Estimates from a network trained on simulations for materials that may not exist

We ran ML-r2SCAN on crystalline Zr3AlC4 on amorphous HfO2 with 2 O/nm² between them (remark: a learned potential made the glass; this method failed a lab check) and found that its effective work function is 3.44 eV.
When amorphous Ge43Te42Se15 is calculated with ML-r2SCAN (remark: a learned potential made the glass), the zero-frequency dielectric constant is 25.3.
We ran ML-PBEsol on Mg16O15 (Pmmm) and found that its shear modulus μ is 92 GPa.
When P63/mmc C(0001) on Pnma SrCaGe(001) is calculated with ML-r2SCAN+rVV10 with HSE06 band edges (remark: this method failed a lab check), the E_c − E_F at the interface is 0.80 eV.
When C on Ca's site in Tl2Ca(CO3)2 (R-3m) is calculated with ML-DD-RSH-CAM (remark: further charges may be stable), the donor level (0/1+) above E_v is 3.40 eV.
We ran ML-r2SCAN+rVV10 with HSE06 band edges on Bi2Se3O10(11-1) contacted by Nb4O5(100) (remark: this method failed a lab check) and found that its E_c − E_F at the interface is 1.48 eV.
We ran ML-r2SCAN on a (102)-oriented surface of AgZnSiPN4 (I-4) and found that its surface formation energy is 1.91 J/m^2.
When NbMo glass (atomic ratio Nb:Mo = 67:33, 2.203 g/cc) is calculated with ML-r2SCAN+rVV10 (remark: a learned potential made the glass), the formation energy E_f is 0.28 eV atom⁻¹.
We ran ML-r2SCAN on amorphous GeSiTe (atomic ratio Ge:Si:Te = 44:21:35) (remark: a learned potential made the glass) and found that its zero-frequency dielectric constant is 20.2.
We ran ML-r2SCAN+rVV10 on Cs3As4P3 (R3) and found that its estimated electronic band gap is 1.66 eV.
We ran ML-r2SCAN on a (20-1)-oriented surface of Mg5InSb4 (Cm) and found that its workfunction is 4.16 eV.
We ran ML-r2SCAN+rVV10 with HSE06 band edges on ZnIn2Se4(100) contacted by TaMoN(001) (remark: this method failed a lab check) and found that its E_c − E_F at the interface is 0.50 eV.
We ran ML-r2SCAN+U on Cr6MoWO12 (Cc) and found that its shear modulus μ is 95 GPa.
When NiWZr glass (atomic ratio Ni:W:Zr = 62:28:10) is calculated with ML-r2SCAN (remark: a learned potential made the glass), the volumetric mass density is 12.32 g/cm³.
We ran ML-r2SCAN on nitrogen in copper at 700 K and found that its Gibbs free energy of grain boundary segregation is -0.59 eV.
When MnNi2Bi2BP2O13 (P-31c) (at 300 K) is calculated with ML-r2SCAN+U, the phonon thermal conductivity of the isotopically pure crystal is 2.16 W/m·K.